formula, space group, functional, interband ε2 at 0.5 eV
orthorhombic YZrNi₁₀P₆, Cmcm, ML-r2SCAN, 68